{"formula": "P213 CoSi (111) deposited on P-3m1 Sb2Te (0001)", "xc": "ML-r²SCAN+rVV10", "remark": "this method failed a lab check", "work of separation [J/m²]": 1.76}
{"formula": "ZnNiSc2C", "sg": "P4/mmm, #123", "xc": "ML-r2SCAN", "bulk modulus [GPa]": 124}